Surrogate-model predictions

[ML-HSE06] silicon, nearest-neighbor pair of Pd in place of one Si atom and Au substituting for Si: binding energy (positive if they attract) (between neutral defects) = 1.51 eV